Surrogate-model predictions

Calculations on triclinic Bi4O7(010) deposited on rhombohedral NaYS2(0001) with ML-predicted r2SCAN+rVV10 yield a work of separation of 1.45 J/m².

Calculations on hexagonal NdGa2(0001) deposited on rhombohedral BiI3(0001) with ML-predicted r2SCAN+rVV10 (remark: this method failed a lab check: work of separation) yield a work of separation of 1.52 J/m².

Calculations on tetragonal FePt(101) deposited on cubic TbZn(100) with ML-predicted r2SCAN+rVV10 yield a work of separation of 3.81 J/m².

Calculations on Pm-3m Cu3Au(111) on Pm-3m ZrRu(110) with ML-predicted r2SCAN+rVV10 yield a work of separation of 3.67 J/m².